lanthanum monoselenide (100)/barium tungstate (112), lattice match 2; ML-r2SCAN+rVV10 with HSE06 band edges (remark: this method failed a lab check); Ec − EF at the interface: 0.6 eV
Pd3B(001)/Sr4P2O(001), lattice match 3; ML-r2SCAN+rVV10 with HSE06 band edges (remark: this method failed a lab check); Ec − EF at the interface: 0.8 eV
P4/mmm NbIr(100) on Pm-3m SrTiO3(100), fit 2; ML-r2SCAN+rVV10 with HSE06 band edges (remark: this method failed a lab check); Ec − EF at the interface: 0.3 eV
NbIr(110)/barium stannate (100); ML-r2SCAN+rVV10 with HSE06 band edges (remark: this method failed a lab check); Ec − EF at the interface: -0.6 eV
TiW(100) [bcc (100)]/cubic gallium nitride (110), lattice match 2; ML-r2SCAN+rVV10 with HSE06 band edges (remark: this method failed a lab check); Ec − EF at the interface: 0.7 eV
zirconium carbide (100)/SrN2O6(111); ML-r2SCAN+rVV10 with HSE06 band edges (remark: this method failed a lab check); Ec − EF at the interface: 0.7 eV
monoclinic molybdenum dioxide (010)/palladium thiophosphate (0001); ML-r2SCAN+rVV10 with HSE06 band edges (remark: this method failed a lab check); Ec − EF at the interface: 1.2 eV
Hf3Al3C5(0001)/AlGaN2(100) [wurtzite (11-20)], lattice match 2; ML-r2SCAN+rVV10 with HSE06 band edges (remark: this method failed a lab check); Ec − EF at the interface: 1.7 eV
F-43m NiMnSb(111) on I-42d CuGaS2(101); ML-r2SCAN+rVV10 with HSE06 band edges (remark: this method failed a lab check); Ec − EF at the interface: 1.1 eV
R-3m Bi(01-15) on Pnma SrIn2O4(001); ML-r2SCAN+rVV10 with HSE06 band edges (remark: this method failed a lab check); Ec − EF at the interface: 0.5 eV
palladium ditelluride (0001)/barium disilicate (100); ML-r2SCAN+rVV10 with HSE06 band edges (remark: this method failed a lab check); Ec − EF at the interface: 4.9 eV
cobalt disulfide (100)/barium oxide (100), lattice match 2; ML-r2SCAN+rVV10 with HSE06 band edges (remark: this method failed a lab check); Ec − EF at the interface: 2.6 eV
chromium aluminum carbide (0001)/magnesium fluoride (100), lattice match 3; ML-r2SCAN+rVV10 with HSE06 band edges (remark: this method failed a lab check); Ec − EF at the interface: 2.6 eV
cesium(111)/zinc metagermanate (0001); ML-r2SCAN+rVV10 with HSE06 band edges (remark: this method failed a lab check); Ec − EF at the interface: 0.0 eV
molybdenum disilicide (110)/copper cadmium tin sulfide (001); ML-r2SCAN+rVV10 with HSE06 band edges (remark: this method failed a lab check); Ec − EF at the interface: 0.2 eV
Cu3Sn(001)/lithium hydride (100); ML-r2SCAN+rVV10 with HSE06 band edges (remark: this method failed a lab check); Ec − EF at the interface: 2.0 eV
zirconium disilicide (010)/titanium dioxide (100) [P4_2/mnm]; ML-r2SCAN+rVV10 with HSE06 band edges (remark: this method failed a lab check); Ec − EF at the interface: 0.5 eV
aluminum(111)/strontium stannate (010); ML-r2SCAN+rVV10 with HSE06 band edges (remark: this method failed a lab check); Ec − EF at the interface: 0.0 eV
titanium nitride (100)/YCuOS(001) [P4/nmm]; ML-r2SCAN+rVV10 with HSE06 band edges (remark: this method failed a lab check); Ec − EF at the interface: 1.2 eV
Ti2AlN(0001)/silica(110) [I-42d]; ML-r2SCAN+rVV10 with HSE06 band edges (remark: this method failed a lab check); Ec − EF at the interface: 2.4 eV
Fm-3m Rh(111) on Fm-3m NaCl(100); ML-r2SCAN+rVV10 with HSE06 band edges (remark: this method failed a lab check); Ec − EF at the interface: 2.7 eV
Fm-3m NiSi2(110) on Pa-3 ZnSe2(100), fit 2; ML-r2SCAN+rVV10 with HSE06 band edges (remark: this method failed a lab check); Ec − EF at the interface: 1.3 eV
AuZn(110)/aluminum niobate (110); ML-r2SCAN+rVV10 with HSE06 band edges (remark: this method failed a lab check); Ec − EF at the interface: 1.2 eV
C2/m NbAs2(20-1) on Pm-3m RbHgF3(110); ML-r2SCAN+rVV10 with HSE06 band edges (remark: this method failed a lab check); Ec − EF at the interface: 0.2 eV
chromium(111)/tin dioxide (101), lattice match 2; ML-r2SCAN+rVV10 with HSE06 band edges (remark: this method failed a lab check); Ec − EF at the interface: -0.3 eV
zirconium digermanide (010)/Ba2ZnO3(010); ML-r2SCAN+rVV10 with HSE06 band edges (remark: this method failed a lab check); Ec − EF at the interface: 2.0 eV
platinum(111)/CaCeN2(10-14) [R-3m]; ML-r2SCAN+rVV10 with HSE06 band edges (remark: this method failed a lab check); Ec − EF at the interface: 0.9 eV
copper(111)/tin diselenide (0001); ML-r2SCAN+rVV10 with HSE06 band edges (remark: this method failed a lab check); Ec − EF at the interface: 0.1 eV
Ti5Si4(100)/AlInAs2(100) [zincblende (110)]; ML-r2SCAN+rVV10 with HSE06 band edges (remark: this method failed a lab check); Ec − EF at the interface: 0.6 eV
LiPb(11-20)/CaPdF6(01-12); ML-r2SCAN+rVV10 with HSE06 band edges (remark: this method failed a lab check); Ec − EF at the interface: 0.9 eV
Fm-3m NbN(100) on F-43m InP(100); ML-r2SCAN+rVV10 with HSE06 band edges (remark: this method failed a lab check); Ec − EF at the interface: 0.3 eV
discandium carbide (0001)/copper aluminum disulfide (101); ML-r2SCAN+rVV10 with HSE06 band edges (remark: this method failed a lab check); Ec − EF at the interface: 1.1 eV